Surrogate-model predictions

Q: What does ML-r²SCAN+rVV10 give for a Zn (0001)/RuO2 (100) junction?
A: The interface separation energy is 1.7 J m⁻².

Q: What does ML-r²SCAN+rVV10 give for Fm-3m GeTe(100) on P21/c Ag2SiS3(001)?
A: The interface separation energy is 0.37 J m⁻².

Task: estimate the ML-r²SCAN+rVV10 result for a ZrGeO4 (001)/Ca3SnO (100) junction.
Answer: interface separation energy 1.36 J m⁻²

Q: What does ML-r²SCAN+rVV10 give for an YP (100)/Ti2AlN (10-10) junction?
A: The interface separation energy is 1.16 J m⁻².

Q: What does ML-r²SCAN+rVV10 give for an YGe (010)/Pd3Te2 (110) junction?
A: The interface separation energy is 2.44 J m⁻².

Q: What does ML-r²SCAN+rVV10 give for a Cu2SnTe3 (010)/InAs (110) junction (remark: this method failed a lab check: work of separation)?
A: The interface separation energy is 1.02 J m⁻².

Q: What does ML-r²SCAN+rVV10 give for P6/mmm MgB2(10-10) on R-3m CuRhO2(10-14) (remark: this method failed a lab check: work of separation)?
A: The interface separation energy is 4.1 J m⁻².

Task: estimate the ML-r²SCAN+rVV10 result for a Cs2SnCl6 (100)/GeAsSe (001) junction.
Answer: interface separation energy 0.17 J m⁻²

Task: estimate the ML-r²SCAN+rVV10 result for a Cu3Au (100)/Ag (100) junction.
Answer: interface separation energy 2.81 J m⁻²

Q: What does ML-r²SCAN+rVV10 give for Pn-3m SiC2N4(100) on I4/mmm Na4OI2(001)?
A: The interface separation energy is 0.36 J m⁻².

Task: estimate the ML-r²SCAN+rVV10 result for Pm-3m TlBr(110) on Pnma MoO3(100).
Answer: interface separation energy 0.23 J m⁻²

Task: estimate the ML-r²SCAN+rVV10 result for a Mo5Si3 (110)/ZrC (100) junction.
Answer: interface separation energy 3.46 J m⁻²

Q: What does ML-r²SCAN+rVV10 give for a Bi (01-12)/PrBr3 (11-20) junction (remark: this method failed a lab check: work of separation)?
A: The interface separation energy is 0.2 J m⁻².

Q: What does ML-r²SCAN+rVV10 give for the Al-terminated Ta2AlC (0001)–Ru (0001) interface (remark: this method has passed no lab check, and failed one on pairs that react)?
A: The work of interfacial separation per unit area is 4.69 J m⁻².

Q: What does ML-r²SCAN+rVV10 give for a WS2 (0001)/ThOS (001) junction?
A: The interface separation energy is 0.31 J m⁻².

Task: estimate the ML-r²SCAN+rVV10 result for a CuAl (11-2)/LaPb3 (110) junction.
Answer: interface separation energy 1.77 J m⁻²